# Neural-network predictions

Calculations on La3Y5O12 (I212121) with ML-r2SCAN and HSE06 yield a normal-incidence reflectivity from ε∞ of 0.10.
Calculations on AuNa3O (Pm-3m, no. 221) with ML-HSE06 yield a normal-incidence reflectivity from ε∞ of 0.15.